Estimates, from a fitted model

For each compound: ML-estimated enthalpy of formation [eV/atom]; ML-estimated highest Γ-point phonon frequency [cm⁻¹]
CoOF is -1.6 690
cubic InMo₃ (Pm3̄n) is 0.04 276
FeF is -1.7 341
Nd₂Ge₂O₇ is -2.9 843
InSbSICl₅ is -0.8 414
CaGa₃ is -0.41 235
SrCe₀.₉₆Y₀.₀₄O₂.₉₇₅ is -3.5 594
Zr₀.₉₃Sc₀.₀₇O₁.₉₀₀₉ is -3.8 733
RbSnBr₃ is -1.3 124
K₂Sm₅Ru₈O₁₉ is -2.1 653
LiAlI4 is -1.0 387
RbReGe₃O₁₀ is -1.8 1035
ReI₄ is -0.12 225
Al₆CCu₂Ge₆Mg₃ is -0.19 463
Re₂Ru is -0.10 191
Rb₃MoN₃ is -0.46 977
AgH2ClO is -0.8 2154
R-3 CuMg(CO3)2 is -1.8 1492
cubic YMg₃ (Fm3̄m) is -0.15 253
C₃Cu is 0.52 1850
Nb₃O₈ is -2.8 909
Fe₃As₄ is -0.21 308
Al₂Nb is -0.40 415
orthorhombic BeHfN₂ (Pna2₁) is -1.6 872
Na4SnS3 is -1.1 289
LiAlBr4 is -1.5 458
HoPbCl₇ is -1.7 308
Y₃Ga₂ is -0.64 198
Rb₆CaCo₂F₁₈ is -2.7 568
AuO3 is 0.13 913
BiS₀.₃₂Se₀.₆₈I is -0.37 257
GaH₃ is 0.17 2539